Values estimated by a neural network for materials that may not exist (not simulated directly).

With ML-r2SCAN+rVV10, we obtain for the (02-21) surface of Cs3La2I6Cl3 (P-3m1) an E$_{surf}$ of 0.18 J/m2.

With ML-r2SCAN meta-GGA, we obtain for the YNi(110) surface (Cmcm, #63) an E$_{surf}$ of 1.34 J/m2.

Calculations on the NbFe$_{3}$(0001) surface (P6$_{3}$/mmc, #194) with ML-r2SCAN meta-GGA yield an E$_{surf}$ of 2.49 J/m2.

Calculations on the (10-13) surface of RbGaW2O8 (P-3m1) with ML-r2SCAN+rVV10 yield an E$_{surf}$ of 0.50 J/m2.

With ML-r2SCAN meta-GGA, we obtain for the Nd$_{2}$Sc$_{3}$Si$_{4}$(015) surface (Pnma, #62) an E$_{surf}$ of 1.37 J/m2.

Calculations on the ScTaAl$_{2}$(001) surface (P4/mmm, #123) with ML-r2SCAN meta-GGA yield an E$_{surf}$ of 1.84 J/m2.

Calculations on the Mg$_{16}$RuTi$_{7}$O$_{32}$(10-1) surface (C2/m, #12) with ML-r2SCAN meta-GGA yield an E$_{surf}$ of 1.15 J/m2.

Calculations on the (302) surface of Ag3S2 (P-421m) with ML-r2SCAN meta-GGA yield an E$_{surf}$ of 0.34 J/m2.